# Approximate values from a learned model for known or invented materials (not first-principles results)

Task: estimate the ML-r2SCAN result for La3Ga4Al4 [Immm, No. 71].
Answer: estimated bandgap 0.00 eV

Task: estimate the ML-r2SCAN result for Ba2Ti8Ni3Pt [P-42_1m, No. 113].
Answer: estimated bandgap 0.00 eV

Task: estimate the ML-r2SCAN result for MgZr3Y4 [Pbcm].
Answer: estimated bandgap 0.00 eV

Task: estimate the ML-r2SCAN result for Li8PrNb2H21 [R3, No. 146] (remark: 4f levels left out).
Answer: estimated bandgap 2.93 eV

Task: estimate the ML-r2SCAN result for Hf4HC2Bi [P-6m2].
Answer: estimated bandgap 0.00 eV

Task: estimate the ML-r2SCAN result for CuAg2Au6 [C2/m, No. 12].
Answer: estimated bandgap 0.00 eV

Task: estimate the ML-r2SCAN result for RbCr(SeO3)2 [P1, No. 1].
Answer: estimated bandgap 2.73 eV

Task: estimate the ML-r2SCAN result for Ta3Al14Zn4Mo3 [P3m1, No. 156].
Answer: estimated bandgap 0.00 eV